Properties predicted by machine learning for possibly hypothetical materials

Calculations on amorphous Hf29.7Zr6Mg1.9O40.6N21.8 with ML-r²SCAN+rVV10 (remark: a learned potential made the glass) yield a density of 9.02 g/cm³. With ML-r²SCAN, we obtain for amorphous Cu49B27Si22Y2 (remark: a learned potential made the glass) a density of 6.16 g/cm³. Calculations on amorphous Si89Lu11 oxide with ML-r²SCAN+rVV10 (remark: a learned potential made the glass) yield a density of 2.84 g/cm³. With ML-r²SCAN, we obtain for amorphous iron-tantalum-aluminum-lanthanum (46 at.% Fe, 39 at.% Ta, 8 at.% Al and 7 at.% La) (remark: a learned potential made the glass) a density of 11.21 g/cm³. Calculations on amorphous Ni36Ti33La20Al11 oxide with ML-r²SCAN+rVV10 (remark: a learned potential made the glass) yield a density of 4.99 g/cm³. Calculations on amorphous Zr57Hf28Sr15 oxide with ML-r²SCAN+rVV10 (remark: a learned potential made the glass) yield a density of 6.37 g/cm³. With ML-r²SCAN+rVV10, we obtain for amorphous Te52Ba48 oxide (remark: a learned potential made the glass) a density of 5.29 g/cm³. With ML-r²SCAN+rVV10, we obtain for amorphous Zr15.7Te14.3Si3.3O66.7 (remark: a learned potential made the glass) a density of 5.03 g/cm³. Calculations on amorphous Sc oxynitride with 71% N with ML-r²SCAN+rVV10 (remark: a learned potential made the glass) yield a density of 3.79 g/cm³. With ML-r²SCAN+rVV10, we obtain for amorphous Y52Al39P9 oxide (remark: a learned potential made the glass) a density of 4.24 g/cm³. With ML-r²SCAN+rVV10, we obtain for amorphous Sn47In27Al16W10 oxide (remark: a learned potential made the glass) a density of 6.33 g/cm³. Calculations on amorphous Hf15P12.5Y4.5O68 with ML-r²SCAN+rVV10 (remark: a learned potential made the glass) yield a density of 5.78 g/cm³. Calculations on amorphous strontium-silver-tellurium (27 at.% Sr, 19 at.% Ag and 54 at.% Te) with ML-r²SCAN+rVV10 (remark: a learned potential made the glass) yield a density of 5.68 g/cm³. With ML-r²SCAN+rVV10, we obtain for amorphous Y22.4Zr15.5O57.1N5 (remark: a learned potential made the glass) a density of 5.25 g/cm³. Calculations on non-crystalline Al0.42Hf0.28Zr0.16La0.14O1.72 with ML-r²SCAN+rVV10 (remark: a learned potential made the glass) yield a density of 6.05 g/cm³. With ML-r²SCAN+rVV10, we obtain for amorphous gallium-antimony-tellurium-selenium (23 at.% Ga, 16 at.% Sb, 45 at.% Te and 16 at.% Se) (remark: a learned potential made the glass) a density of 5.37 g/cm³.